Machine-learning estimates, not calculations

formula  space group  case  method  Fermi-level-dependent binding energy at the conduction band's bottom [eV]
monoclinic HfO2  P21/c  oxygen vacancy beside substitutional beryllium on the hafnium sublattice  surrogate HSE06  -0.17